Surrogate-model predictions for possibly hypothetical materials (not simulated directly).

With ML-r²SCAN, we obtain for the (112) face of tetragonal Ni2PtZr (P4/nmm) a surface energy of 2.03 J m⁻². Calculations on PdSi on a 4H-SiC(000-1) substrate with ML-r2SCAN with HSE06 band edges (remark: this method failed a lab check) yield an electron barrier height of 1.70 eV. Calculations on the (001) face of orthorhombic AuBa2 (Pnma) with ML-r²SCAN yield a r²SCAN adsorption energy of NH3 of -0.64 eV. With ML-r2SCAN+rVV10, we obtain for tetragonal AsCdRb (P4/nmm) an estimated bandgap energy of 0.41 eV.